Predictions of a model fitted to DFT for materials that may not exist (not simulated directly):

1. FePtSn₂ in P3̄m1: ML-r²SCAN imaginary part of the interband dielectric function at 2 eV 19.0
2. AlLaNi₂ in P6₃/mmc: ML-r²SCAN imaginary part of the interband dielectric function at 2 eV 16.9
3. La3Dy2Mg2B10Pd7 in Imm2: ML-r²SCAN imaginary part of the interband dielectric function at 2 eV 15.9
4. GaRu₄Sc₅ in P4/mmm: ML-r²SCAN imaginary part of the interband dielectric function at 2 eV 12.8